Estimated by a model fitted to DFT

A Co_i interstitial paired with a Co atom at an interstitial site in silicon was studied in ML-predicted HSE06, where its binding energy (positive if they attract) (Co_i(+1) + Co_i(+1) → Co_i–Co_i(+2)) equals -0.26 eV. A nearest-neighbor pair of Sr at a Ga site and Si substituting for Ga in wurtzite GaN was studied in estimated HSE06, where its complex binding energy with E_F at mid-gap equals 0.69 eV. Within ML-HSE06, an extra K atom between lattice sites next to interstitial N in bulk hexagonal BN (remark: shallow levels aren't counted) is found to have a E(0/-1) − E_VBM of 3.5 eV. Within ML-HSE06, the nearest-neighbour pair of the Ti_Mg substitutional defect and one C atom in an interstitial position in rock-salt MgO (remark: shallow levels aren't counted) is found to have a 0/-1 thermodynamic level below the CBM of 1.49 eV.